At the ML-r²SCAN+rVV10 level, the (011) surface plane of ordered BeHf0.5Zr0.5Te (space group Amm2, no. 38) shows a γ_surf of 0.84 J m-2.